At the ML-r2SCAN+rVV10 with HSE06 band edges level, P42/m PdS(110) deposited on P63/mmc MoSe2(0001) shows a conduction band offset ΔE_c (positive if lower in the substrate) of -1.06 eV.

At the ML-r2SCAN+rVV10 level, InPO3 in #182 shows a magnetization M of 0.000 μB/atom.

At the ML-HSE06 hybrid DFT level, PbZr3O8 in #71 shows an average volume per atom of 12.5 Å^3/atom.

At the ML-r2SCAN+rVV10 level, the P4/mmm CoPt(001)/I-42d ZnGeAs2(100) interface shows an interface dipole of -0.03 eV.

According to ML-r2SCAN+U, Ca2MnCuO6 in #11 has a hole density-of-states effective mass of 4.4 m_0.

According to ML-r2SCAN meta-GGA, HfPtO4 in #82 has an effective d_33 along the optimum direction of 2.2 pC/N.

At the ML-r2SCAN meta-GGA level, TmV5Tc2Mo6Pd in #71 shows a 13 component of the elastic stiffness tensor in Voigt notation of 155 GPa.

At the ML-r2SCAN+rVV10 level, the Fd-3m HfMo2(110)/F-43m TiCoSb(100) interface, coincidence cell 2 shows a closest atomic contact across the interface of 2.44 Å.

At the ML-r2SCAN meta-GGA level, Zr4SiMgC2 in #187 shows an interband part of Im ε(ω) at a photon energy of 0.5 eV of 41.9.

At the ML-r2SCAN meta-GGA level, Fr4Ba2YbZn6F26 in #166 shows a Debye characteristic temperature of 274 K.

According to ML-r2SCAN meta-GGA, Mg15Ti5Al3Cu in #12 has a DOS at E_F of 0.418 per eV per atom.

At the ML-r2SCAN meta-GGA level, LiY6Cu5S8 in #216 shows a bare Drude plasma energy of 2.40 eV.

At the ML-DFT (PBEsol) level, Lu6Zr3NbAl9 in #119 shows a density of 7.13 g/cm3.

At the ML-r2SCAN+D4 level, La4AsO4Cl in #2 shows a Young's modulus E of 81 GPa.

At the ML-r2SCAN meta-GGA level, ScTiZn3Ni3 in #12 shows a modulus of hydrostatic compression of 127 GPa.

At the ML-r2SCAN meta-GGA level, W3MnCr4 in #123 shows a bare Drude plasma energy of 3.64 eV.